# ML estimates for materials that may not exist (not first-principles results)

With ML-r²SCAN with HSE06 band edges, we obtain for a selenium substitutional on fluorine in potassium germanium fluoride (K2GeF6) (P-3m1) (remark: further charges may be stable) an acceptor ionization energy (0/1−) of 5.58 eV.
Calculations on PbHfO3/AgNbO3 grown on Ca0.5Pb0.5Zr0.5Hf0.5O3(001) with an ML model of a dielectric-dependent hybrid with spin–orbit coupling (remark: this method failed a lab check) yield a hole barrier from PbHfO3 into AgNbO3 of 0.02 eV.
Calculations on a (31-2)-oriented surface of Mg2N3Sm2 (C2/m) with ML-RPBE yield a H adsorption energy (RPBE) of -0.67 eV.
With ML-r²SCAN+rVV10, we obtain for Br7FrIn3K5Te4 (Cc) a predicted band gap of 2.33 eV.
With ML-r²SCAN+rVV10, we obtain for As3ClSr5 (P6_3/mcm) a bulk modulus of 41.1 GPa.
With ML-r²SCAN with hybrid band edges, we obtain for amorphous Ba0.8Ta0.2O1.11N0.12 on Si (remark: a learned potential made the glass; this method failed a lab check) an electron barrier from Si into Ba0.8Ta0.2O1.11N0.12 of 0.99 eV.
With ML-r²SCAN+rVV10, we obtain for Ni(001) bonded to RuB2(110) (remark: this method failed a lab check) a work of interfacial separation per unit area of 4.60 J/m².
With ML-r²SCAN, we obtain for a (110)-oriented surface of magnesium selenate (MgSeO4) (C2/m) an ionization energy of 7.85 eV.
Calculations on a Ni2Ge/InGaP2(110) stack with ML-r²SCAN yield an interface energy E_int of 0.85 J/m².
With ML-r²SCAN+rVV10, we obtain for 1L-MoTe2 contacted by In(101) a work of adhesion W_adh for rigid separation of 0.45 J/m².
With ML-r²SCAN, we obtain for GaLi4O6Ru (C2) an average electron effective mass of 7.1 m_0.
Calculations on a chlorine substitutional on sulfur in CaMgS2 (P3m1) (at the defect's most favorable μ limit) with ML-r²SCAN with HSE06 band edges (remark: further charges may be stable) yield a midgap formation energy of -0.54 eV.